This document contains no calculations or measurements, only machine-learned estimates of what each named method would give. Some random noise has been added.

When Be on a host lattice site at the interface of Si(110) with an overlayer of TaV2 (remark: an idealized interface) is treated with ML-estimated r2SCAN, the energy of segregation (dopant at the optimal interface site minus dopant in the semiconductor) is about -2.4 eV.
Within the ML-estimated HSE06 approximation, the association energy (energy released on pairing, with all species neutral) for the Cu_i defect next to Cr substituting for Mo in bulk 2H-MoS2 takes the value about 1.4 eV.
According to ML-estimated r2SCAN, the bulk-to-interface segregation energy for an interstitial Nb atom at the interface of amorphous Al0.6Si0.4O1.7 on Si(001) (remark: an idealized interface; a learned potential made the glass) equals -0.03 eV.
For the defect-pair binding energy for AlAs (F-43m) with the Ru interstitial sitting right next to the Mo-on-Al substitution (remark: all defects neutral), the ML-estimated HSE06 value is 1.4 eV.
The ML-estimated r2SCAN segregation energy per atom (most stable interface position minus a position inside the semiconductor) for interstitial Pt at the plane of contact between MgGa2 and Si(111) (remark: an idealized interface) is -2.5 eV.
The neutral binding energy (referenced to the two isolated neutral defects, positive if pairing is favoured) for the nearest-neighbour pair of the Br_N substitutional defect and an extra O atom between lattice sites in BN (F-43m), according to ML-estimated HSE06, is about 3.22 eV.
Note that the ML-estimated HSE06 defect binding energy (pair and separate parts all uncharged, positive means bound) for the nearest-neighbour pair of Br at a site normally held by S and an extra B atom on the monolayer in monolayer WS2 is 3.3 eV.
For reference, the ML-estimated r2SCAN relaxed film-substrate work of separation for Pb(001) bonded to rock salt-type TaN(110) with B at 1.22 monolayer coverage in between (remark: not checked against measurements) is about 1.2 J/m².
The entry for Si containing an interstitial N atom and an interstitial W atom as nearest neighbours (remark: all defects neutral) records the ML-estimated HSE06 pair binding energy as about 1.45 eV.
With exchange and correlation described by ML-estimated HSE06, the pair binding energy for a single Ta atom replacing Ge in the first coordination shell of a single N atom replacing Ge in SiGe, ordered as zinc blende (the real alloy is random) (remark: all defects neutral) is 1.0 eV.
ML-estimated HSE06 interstitial trapping energy (energy before capture minus energy after, neutral charge states throughout) for the defect in germanium made by adding a single Zn interstitial to the Si2V complex: 5.4 eV.
This section concerns the TiAl(101)/TaN-ended ε-Fe2N-type Ta2N(11-21) junction incorporating F at 12.7 atoms per nm² (remark: this method has passed no lab check, and failed one on pairs that react), whose relaxed interfacial work of separation in ML-estimated r2SCAN+rVV10 is 1.09 J/m².
For a layer of W(110) on a substrate of RhSi(001) (FeSi structure) with 6.9 atoms/nm² of C sandwiched between them (remark: not checked against measurements), the ML-estimated r2SCAN interfacial work of separation (both surfaces relaxed, impurity retained by the one that binds it more strongly) is about 2.4 J/m².
When the V3Ge/Si(111) heterointerface hosting substitutional Mg on the Si site (remark: an idealized interface) is treated with ML-estimated r2SCAN, the segregation energy (best interface site versus semiconductor bulk, negative values favour pile-up) is -2.8 eV.
The neutral complex binding energy that ML-estimated HSE06 assigns to SiGe (F-43m) containing Be on the Ge sublattice and a single N atom replacing Si as nearest neighbours is about 1.8 eV.
For the defect-pair binding energy of the V_Se defect paired with an interstitial O atom at nearest-neighbour distance in bulk 2H-WSe2 (remark: all defects neutral), ML-estimated HSE06 yields 3.64 eV.
The ML-estimated r2SCAN number for the work of separation (relaxed separated slabs minus the joined interface, per unit area, with the impurity on its preferred side) of the Sb(0001)/TiSi(210) (FeB structure) junction incorporating 11.0 H atoms per square nanometre (remark: not checked against measurements) is 0.3 J/m2.
